{"formula": "Si10H21NO7", "sg": "P21", "xc": "ML-r2SCAN+rVV10", "formation energy [eV/atom]": -0.76}
{"formula": "SrZr0.5Ti0.5O3/Ba0.5Pb0.5HfO3 on LaAl0.5Sc0.5O3(001)", "xc": "an ML model of a dielectric-dependent hybrid + spin-orbit coupling", "remark": "this method failed a lab check", "conduction-band offset (Ba₀.₅Pb₀.₅HfO₃ minus SrZr₀.₅Ti₀.₅O₃) [eV]": 0.01}
{"formula": "InFe₃O₆", "sg": "No. 206", "xc": "ML-r2SCAN+rVV10", "average electron effective mass [m0]": 5.8}
{"formula": "amorphous SiO2/HfO2 with an oxide layer of 50% Rb and 50% Zr, at 10.9×10¹⁴ cations/cm²", "xc": "ML-r2SCAN", "remark": "a learned potential made the glass; this method failed a lab check; the HfO2 is largely crystalline", "gate threshold voltage shift [V]": -1.154}
{"formula": "CrPrNO₇", "sg": "No. 54", "xc": "ML-r2SCAN+rVV10", "hole effective mass [m0]": 8.7}
{"formula": "Mn₂SrOTe₂", "sg": "No. 59", "xc": "ML-r2SCAN", "remark": "without LO-TO splitting", "highest Γ-point phonon frequency [cm^-1]": 565}
{"formula": "DyCsS₂", "sg": "No. 166", "case": "native Dy interstitial (Dyᵢ), in the growth environment that most promotes this defect", "xc": "ML-r2SCAN with HSE06 band edges", "remark": "further charges may be stable", "ΔHf (EF = E_VBM + Eg/2) [eV]": 1.51}
{"formula": "BaLu₂S₄", "sg": "No. 227", "case": "neutral S monovacancy (VS), in the sulfur-rich limit", "xc": "ML-r2SCAN+rVV10", "ΔEf [eV]": 5.03}